Estimates for ideal, clean interfaces

AgGaSe2(101)/orthorhombic perovskite BaTiO3(100) was studied in estimated r²SCAN+rVV10, where its work of separation equals 0.45 J/m2.